Approximate values from a learned model for known or invented materials.

[ML-r2SCAN meta-GGA] monoclinic C2NZr8 (C2/m): 400–700 nm absorption cross section per volume of a sphere in water in the small-particle limit = 16 μm²/μm³
[ML-r2SCAN meta-GGA] orthorhombic BaCuSi2 (Cmcm): 400–700 nm absorption cross section per volume of a sphere in water in the small-particle limit = 16 μm²/μm³